Surrogate-model predictions

* diamond cubic Si, first-neighbour pair formed by one Ni atom in an interstitial position and Pd at a site normally held by Si: surrogate HSE06 fixed-charge binding energy for Pd_Si(0) + Ni_i(0) → Pd_Si–Ni_i(0) 0.5 eV
* Hf0.5Zr0.5O2 in hafnia's polar orthorhombic form, with Hf and Zr in alternate (001) planes, substitutional Sb on the Hf site as a nearest neighbour of the Y-on-Zr substitution: surrogate HSE06 complex binding energy with E_F at the host's own trapped hole's level 0.05 eV